Estimates, from a fitted model

Columns: ML-estimated heat of formation [eV/atom]; ML-estimated shear modulus [GPa]; ML-estimated thermal conductivity λ [W/mK]; ML-estimated modulus of elasticity [GPa]
thallium triiodide (TlI$_3$) = -0.34 5.8 0.44 15.2
CaSr$_3$PtN$_4$ = -0.82 37 2.1 95
Na2Li13Hg3N7 = -0.38 40 3.4 96
Mg$_2$Rh = -0.40 39 58 100
CsNaTe = -1.19 7.8 0.72 19.7
AgH$_2$C = 0.14 11 3.2 28.2
TaH$_4$Ta$_3$ = -0.18 80 47 211
Ca$_5$P$_3$ = -1.24 29 3.1 71
SrLa9Fe3O19 = -3.28 54 2.3 141
MgH$_6$CrO$_7$ = -1.47 19 2.2 49.4
Rb$_8$RuO$_6$ = -1.36 12 1.2 33.8
Cu$_5$Te$_3$ (I4/mcm) = -0.14 23 9 63
RhClO = -0.87 27 14 68
La$_4$ZrAl$_8$ = -0.52 46 6.2 112
Ta5W3N5 = -0.90 200 39 503
In$_{0.2}$Ni$_{0.8}$ = -0.10 60 27 165
Y0.95Sc0.05H1.9 = -0.78 56 37 139
Ce$_3$SnO$_8$ = -3.31 73 5.9 197
phosphorus monoxide (PO) = -1.60 11 7.7 27.3
cobalt arsenate (Co$_3$(AsO$_4$)$_2$) = -1.45 39 3.6 99
YCr$_2$ = 0.09 32 5.6 83
Zr$_3$Ge = -0.62 59 9 156
CSe$_{1.96}$N$_{0.04}$ = 0.52 3.2 3.4 8.1
Al$_{0.92}$La$_{0.08}$CoO$_{2.968}$ = -2.40 140 8 345